crystal	space group	theory	result
Fr2Lu2Sc2Cl7F7	No. 14	ML-r2SCAN	hole mass 6 m_e
Li2Mg(SeO4)2·2H2O	No. 2	ML-r2SCAN	hole mass 6 m_e
Y4Ga2O9	No. 14	ML-r2SCAN	hole mass 10 m_e
ZnTaO2N	No. 20	ML-r2SCAN	hole mass 1.6 m_e
NaAgPuS3	No. 61	ML-r²SCAN+rVV10	hole mass 1.9 m_e
Sr2BiCoTi2O9	P-3m1	ML-r²SCAN+rVV10	hole mass 4 m_e
Rb2KBP2	C2/c	ML-r2SCAN	hole mass 2.2 m_e
Li3WCu3P4	No. 215	ML-r²SCAN, averaged at 300 K, over all directions	mean hole mass 0.6 mₑ